Approximate values from a learned model for known or invented materials:

BeZnSnGeP4 (No. 82) | ML-r2SCAN+SOC | r2SCAN gap with the coupling: 1.19 eV